Estimated by a model fitted to DFT

According to ML-predicted r²SCAN+rVV10, a film of cubic LaRu₂(110) on tetragonal Ga₂Te₅(101) (remark: this method failed a lab check: work of separation) has a work of interfacial separation of 2.66 J/m^2. According to ML-predicted r²SCAN+rVV10, a film of orthorhombic ScSi(111) on cubic HfN(100) has a work of interfacial separation of 2.09 J/m^2. According to ML-predicted r²SCAN+rVV10, a film of α-Po(100) on cubic Ge(110) (remark: this method failed a lab check: work of separation) has a work of interfacial separation of 0.92 J/m^2. According to ML-predicted r²SCAN+rVV10, Pm-3m BaSnO3(110) on Pnma LaInO3(100) has a work of interfacial separation of 2.92 J/m^2. According to ML-predicted r²SCAN+rVV10, Im-3m Nb(110) on Cmcm Hf3AlN(010) has a work of interfacial separation of 3.99 J/m^2. According to ML-predicted r²SCAN+rVV10, a film of rock-salt ErAs(100) on MoSi2-type TaNi₂(112) has a work of interfacial separation of 2.6 J/m^2. According to ML-predicted r²SCAN+rVV10, a film of L10 NbIr(100) on β-Mo₂N(001) has a work of interfacial separation of 4.02 J/m^2. According to ML-predicted r²SCAN+rVV10, a film of hexagonal CuScO₂(101̄0) on cubic Si(111) has a work of interfacial separation of 1.74 J/m^2. At the ML-predicted r²SCAN+rVV10 level, a film of cubic ScPt(110) on cubic La₂O₃(110) (remark: this method failed a lab check: work of separation) shows a work of interfacial separation of 1.4 J/m^2. At the ML-predicted r²SCAN+rVV10 level, P4/mmm NbIr(110) on P-3m1 Co2AlSi2(0001) shows a work of interfacial separation of 4.27 J/m^2. According to ML-predicted r²SCAN+rVV10, a film of anti-ThCr2Si2-type Gd₂BiO₂(103) on tetragonal Th₂N₂Te(101) (remark: this method failed a lab check: work of separation) has a work of interfacial separation of 1.02 J/m^2. According to ML-predicted r²SCAN+rVV10, a film of bcc Mo(110) on pyrite-type RuTe₂(100) (remark: this method failed a lab check: work of separation) has a work of interfacial separation of 2.54 J/m^2. According to ML-predicted r²SCAN+rVV10, a film of CuPd(110) on WO₃(1̄01) (monoclinic tungsten trioxide structure) (remark: this method failed a lab check: a work of adhesion's change between two substrates) has a work of separation (WoS) of 0.7 J/m^2. According to ML-predicted r²SCAN+rVV10, a film of hexagonal Pm(0001) on NaCl-type ThGe(100) has a work of interfacial separation of 2.3 J/m^2. According to ML-predicted r²SCAN+rVV10, P-4m2 InGaAs2(100) [zincblende (110)] on Pn-3m Cu2O(110) has a work of interfacial separation of 1.43 J/m^2. According to ML-predicted r²SCAN+rVV10, I-42d CuAlS2(101) on Ia-3 La2O3(110) has a work of interfacial separation of 1.5 J/m^2. At the ML-predicted r²SCAN+rVV10 level, a film of fcc Al(100) on spinel ZnCr₂O₄(110) (remark: this method failed a lab check: work of separation) shows a work of interfacial separation of 2.32 J/m^2. According to ML-predicted r²SCAN+rVV10, a film of cubic SrO(100) on rock-salt NaH(100) has a work of interfacial separation of 0.38 J/m^2. At the ML-predicted r²SCAN+rVV10 level, P63/mmc Ti3SiC2(0001) on Pnma Nb2C(011) shows a work of interfacial separation of 3.47 J/m^2. According to ML-predicted r²SCAN+rVV10, a film of cubic LuRh₂(111) on cubic LaRh₂(111) has a work of interfacial separation of 4.17 J/m^2. According to ML-predicted r²SCAN+rVV10, a film of antiperovskite Ti₃InN(111) on antifluorite K₂Te(111) (remark: this method failed a lab check: work of separation) has a work of interfacial separation of 0.8 J/m^2. At the ML-predicted r²SCAN+rVV10 level, a film of cubic TiC(100) on cubic Fe₃O₄(100) shows a work of interfacial separation of 3.61 J/m^2. At the ML-predicted r²SCAN+rVV10 level, a film of cubic RuAl(100) on cubic Ca(110) shows a work of interfacial separation of 3.01 J/m^2. According to ML-predicted r²SCAN+rVV10, a film of α-Ga(001) on monoclinic PbTi₃O₇(100) (remark: this method failed a lab check: work of separation) has a work of interfacial separation of 0.7 J/m^2.